{"formula": "Na3ITe", "sg": "P-1", "xc": "ML-r²SCAN + spin-orbit coupling", "spin-splitting parameter α of the conduction band [eV Å]": 0.0000}
{"formula": "Sr2HCl2F", "sg": "P4/nmm", "xc": "ML-r²SCAN + spin-orbit coupling", "spin-splitting parameter α of the conduction band [eV Å]": 0.0000}